C11H14BrNO2 (P-1) | ML-r2SCAN+rVV10 | conduction-band effective mass: 6.6 m0
amorphous yttrium boron sodium strontium oxide (Y0.57B0.23Na0.16Sr0.04O1.32) | ML-r2SCAN+rVV10 (remark: a learned potential made the glass) | Young's modulus (Y): 86 GPa
amorphous Te-Ga-Sb (13 at.% Ga and 6 at.% Sb, balance Te) | an ML model of a learned potential | volumetric mass density: 5.67 g/cm³
NiCa3Ge3 (C2/m) | ML-r2SCAN | bulk modulus B: 60 GPa